Crystal & Method & Remark & φ$_{Bn}$ [eV] \\
\hline
Mg (10-10) contact to ML SnO & ML-r²SCAN+rVV10 with HSE06 band edges & this method failed a lab check & 1.5 \\
monolayer α-In2Se3 (octahedral In down) on TiC(100) & ML-r²SCAN+rVV10 with HSE06 band edges & this method failed a lab check & -0.4 \\
NiSi$_{2}$ (110) contact to ML PtS$_{2}$ & ML-r²SCAN+rVV10 with HSE06 band edges & this method failed a lab check & 0.9 \\
TiN (100) contact to ML SnSe$_{2}$ & ML-r²SCAN+rVV10 with HSE06 band edges & this method failed a lab check & 0.0 \\